AgYTe2 (space group P-3m1), neutral vacant Ag site (Va_Ag), Ag-rich
functional: ML-r²SCAN+rVV10
energy of formation: 0.06 eV

melt-quenched amorphous Si0.61Ta0.23Mg0.16O1.96
functional: ML-r²SCAN
remark: a learned potential made the glass
estimated band gap including tail states: 3.86 eV

InGaN2 (010) [wurtzite (10-10)] with a hexagonal cadmium sulfide (10-10) overlayer
functional: ML-r²SCAN+rVV10
remark: this method failed a lab check
ideal work of separation: 1.17 J/m^2

Lu7ScTa8O32 (space group C2)
functional: ML-r²SCAN
formation energy per atom: -3.53 eV/atom

GaP0.6875As0.3125/In0.375Al0.5Ga0.125P interface, coherently strained to (110)-oriented GaAs
functional: ML-HSE06 + spin-orbit coupling
remark: this method failed a lab check
valence band offset ΔEv (positive if lower in In0.375Al0.5Ga0.125P): 0.52 eV

chromium tetraboride (100)/NaTmS2 (10-14) contact
functional: ML-r²SCAN+rVV10 with HSE06 band edges
remark: this method failed a lab check; 4f levels left out
electron barrier height: 0.78 eV

amorphous Hf88Mo12 oxynitride with 5% N
functional: ML-r²SCAN with HSE06's shift
remark: a learned potential made the glass; this method failed a lab check
estimated optical band gap (Tauc): 3.77 eV

C5H6O7U (space group P2_1)
functional: ML-r²SCAN
remark: without LO-TO splitting
ω_max(Γ): 3355 cm^-1

ZrNb2C (space group Cmmm)
functional: ML-PBEsol + spin-orbit coupling
electron-phonon resistivity at 300 K: 23.6 uOhm cm

amorphous Cu42Li39Zr19 oxide
functional: ML-r²SCAN
remark: a learned potential made the glass
static relative permittivity: 14.5

Na2SrAg2As2 (space group R-3m)
functional: ML-r²SCAN
modulus of rigidity: 26.5 GPa

manganese in aluminum at 550 K
functional: ML-r²SCAN
Gibbs energy of GB segregation: -0.10 eV